Machine-learning estimates, not calculations

| Formula | Space group | System | Theory | Remark | Result |
|---|---|---|---|---|---|
| InP | - | diffusing W interstitials carrying total charge +1, zinc-blende | ML-predicted r2SCAN | - | activation energy for migration 1.02 eV |
| wurtzite GaN | - | Cd_Ga-N_i complex | ML-HSE06 | shallow levels aren't counted | transition level above valence band (+1/0) 0.96 eV |
| alpha-Al2O3 | R-3c | complex of Cu in place of one Al atom and interstitial H | estimated HSE06 | shallow levels aren't counted | depth of the +2/+1 level below the CBM 7.98 eV |
| HfO2 | Pca21 | substitutional Mg on the Hf site with B substituting for Hf as its nearest neighbour | estimated HSE06 | - | binding energy (positive if they attract) (B_Hf(-3) + Mg_Hf(-2) → B_Hf–Mg_Hf(-5)) -0.51 eV |
| rutile SnO2 | - | Fe-on-Sn substitution directly beside a single Fe interstitial | surrogate HSE06 | shallow levels aren't counted | +2/+1 thermodynamic level (from VBM) 1.96 eV |
| zinc-blende GaAs | - | Hf at a site normally held by Ga as a nearest neighbour of the O-on-As substitution | surrogate HSE06 | shallow levels aren't counted | energy of the +2/0 transition above the valence band top 0.43 eV |
| 3C-SiC | - | Se occupying one Si site paired with substitutional C on the Si site at nearest-neighbour distance | ML-estimated HSE06 | - | binding energy (positive if they attract) (C_Si(0) + Se_Si(+1) → C_Si–Se_Si(+1)) 0.36 eV |
| sinoite (Si2N2O) | - | Na_i defect and a single As atom replacing Si side by side | surrogate HSE06 | shallow levels aren't counted | thermodynamic 0/-2 level above the valence band 5.24 eV |
| beta-Si3N4 | - | single Zr atom replacing Si immediately neighbouring the C-on-Si substitution | ML-estimated HSE06 | - | fixed-charge binding energy for C_Si(-2) + Zr_Si(-1) → C_Si–Zr_Si(-3) 1.38 eV |
| bulk 2H-MoS2 | - | tantalum in place of one molybdenum atom beside tin substituting for molybdenum | estimated HSE06 | - | binding energy for Sn_Mo(-1) + Ta_Mo(-1) → Sn_Mo–Ta_Mo(-2) -0.44 eV |
| ceria (CeO2) | Fm-3m | one Fe atom in an interstitial position adjacent to substitutional Ag on the Ce site | surrogate HSE06 | shallow levels aren't counted | +1/0 charge-state transition energy above the VBM 1.49 eV |
| wurtzite ZnO | - | interstitial H atom and the Br-on-O substitution on neighbouring sites | surrogate HSE06 | - | E_B (neutral) -0.5 eV |
| quartz (SiO2) | P3221 | Al on Si's site next to interstitial H | estimated HSE06 | - | energy gain upon Al_Si(-1) + H_i(-1) → Al_Si–H_i(-2) -0.9 eV |
| cubic In2O3 | - | complex of carbon in place of one oxygen atom and a vacant indium site | surrogate HSE06 | - | complex binding energy, C_O(+4) + v_In(-1) → C_O–v_In(+3) 6.34 eV |
| hexagonal La2O3 | - | Se in place of one O atom beside Li on the La site | surrogate HSE06 | shallow levels aren't counted | transition level above valence band (+4/+2) 1.27 eV |
| diamond cubic Si | Fd-3m | complex of As at a Si site and a Ta_Si substitution | ML-estimated HSE06 | - | binding energy (Fermi level at mid-gap) -0.18 eV |